# A fitted model's guesses for materials that may not exist (not simulated directly)

Calculations on Fd-3m Co3O4(110) on Fm-3m BaTe(100) with ML-r2SCAN+rVV10 (remark: this method failed a lab check) yield a work of separation of 1.1 J/m².

Calculations on the WC-type MoP(0001)/monoclinic ScAl3N4(010) [wurtzite (11-20)] interface with ML-r2SCAN+rVV10 (remark: this method failed a lab check) yield a work of separation of 2.7 J/m².

Calculations on the fcc Pd(100)/tetragonal GeO2(110) interface with ML-r2SCAN+rVV10 (remark: this method failed a lab check) yield a work of separation of 1.3 J/m².

With ML-r2SCAN+rVV10, we obtain for the TaN(11-20) [P-62m]/tetragonal CdGeAs2(110) interface (remark: this method failed a lab check) a work of separation of 0.8 J/m².

With ML-r2SCAN+rVV10, we obtain for the hexagonal MoSe2(0001)/cubic BaSe(100) interface (remark: this method failed a lab check) a work of separation of 0.4 J/m².

With ML-r2SCAN+rVV10, we obtain for the bcc Ta(100)/tetragonal Ga2AsP(100) [zincblende (110)] interface (remark: this method failed a lab check) a work of separation of 3.1 J/m².

With ML-r2SCAN+rVV10, we obtain for I4mm Pb2ZrTiO6(100) [perovskite (110)] on P63/mmc MoSe2(0001) (remark: this method failed a lab check) a work of separation of 0.4 J/m².

Calculations on P6/mmm TaB2(0001) on P-3m1 SrMg2As2(0001) with ML-r2SCAN+rVV10 (remark: this method failed a lab check) yield a work of separation of 1.8 J/m².

Calculations on P42/mnm MoO2(101) on Pm-3n Mo3Si(110) with ML-r2SCAN+rVV10 (remark: this method failed a lab check) yield a work of separation of 3.8 J/m².

Calculations on the CsCl-type TbZn(110)/cubic GaP(110) interface with ML-r2SCAN+rVV10 (remark: this method failed a lab check) yield a work of separation of 2.3 J/m².

With ML-r2SCAN+rVV10, we obtain for the perovskite KMgH3(110)/hexagonal MoS2(0001) interface (remark: this method failed a lab check) a work of separation of 0.3 J/m².

Calculations on Fm-3m NaCl(110) on P6422 TaSi2(0001) with ML-r2SCAN+rVV10 (remark: this method failed a lab check) yield a work of separation of 0.7 J/m².

Calculations on the tetragonal TaAs(101)/cubic GaAs(100) interface, fit 2 with ML-r2SCAN+rVV10 (remark: this method failed a lab check) yield a work of separation of 1.9 J/m².

Calculations on the post-perovskite CaPtO3(110)/rock-salt GdSb(100) interface with ML-r2SCAN+rVV10 (remark: this method failed a lab check) yield a work of separation of 2.6 J/m².

With ML-r2SCAN+rVV10, we obtain for the cubic Ca(100)/cubic ThN(100) interface (remark: this method failed a lab check) a work of separation of 1.1 J/m².

Calculations on the cubic ScAl3(100)/orthorhombic SrSn(001) interface with ML-r2SCAN+rVV10 (remark: this method failed a lab check) yield a work of separation of 1.4 J/m².